Surrogate-model predictions

- BN [F-43m], Si on B's site next to interstitial Co: ML-estimated HSE06 (remark: shallow levels aren't counted) transition level ε(+/0) measured from the VBM 3.92 eV